Q: What does ML-r2SCAN+rVV10 with HSE06 band edges give for iron(110)/zinc oxide (11−20)?
A: The electron barrier is -0.10 eV.

Task: estimate the ML-r2SCAN+rVV10 with HSE06 band edges result for Bi(0001) on La2SiO5(−101) (X1 oxyorthosilicate structure).
Answer: electron barrier 3.26 eV

Q: What does ML-r2SCAN+rVV10 with HSE06 band edges give for copper(001)/Ti-terminated calcium titanate (010)?
A: The electron barrier is 0.37 eV.

Q: What does ML-r2SCAN+rVV10 with HSE06 band edges give for Bi(0001) on Sr-ended SrSnO3(010) (orthorhombic perovskite structure)?
A: The electron barrier is 1.27 eV.

Q: What does ML-r2SCAN+rVV10 with HSE06 band edges give for tin(100)/Ca-terminated calcium stannate (010)?
A: The electron barrier is 0.42 eV.

Q: What does ML-r2SCAN+rVV10 with HSE06 band edges give for cadmium(0001)/magnesium fluoride (101)?
A: The electron barrier is 2.63 eV.

Task: estimate the ML-r2SCAN+rVV10 with HSE06 band edges result for potassium(110)/quartz-type silica(0001).
Answer: electron barrier 0.63 eV

Q: What does ML-r2SCAN+rVV10 with HSE06 band edges give for nickel(001)/potassium chloride (110)?
A: The electron barrier is 2.26 eV.

Q: What does ML-r2SCAN+rVV10 with HSE06 band edges give for iridium(001)/zinc fluoride (100)?
A: The electron barrier is 2.39 eV.

Q: What does ML-r2SCAN+rVV10 with HSE06 band edges give for nickel monoaluminide (110)/barium tungstate (101)?
A: The electron barrier is 2.23 eV.

Q: What does ML-r2SCAN+rVV10 with HSE06 band edges give for nickel(001)/calcium titanate (100)?
A: The electron barrier is 0.25 eV.

Q: What does ML-r2SCAN+rVV10 with HSE06 band edges give for CuAu(101)/barium tungstate (101)?
A: The electron barrier is 3.13 eV.